# Machine-learning estimates

[ML-r²SCAN+rVV10] chalcopyrite CdSiSb2: elastic constant (C33) = 71 GPa
[ML-r2SCAN] orthorhombic TiCu4Mo (Pmmm): elastic constant (C33) = 302 GPa
[ML-r2SCAN] Hf3Ta6Co4C11 (P4/nmm): elastic constant (C33) = 521 GPa
[ML-r2SCAN] orthorhombic SnRhLa (Pnma): elastic constant (C33) = 135 GPa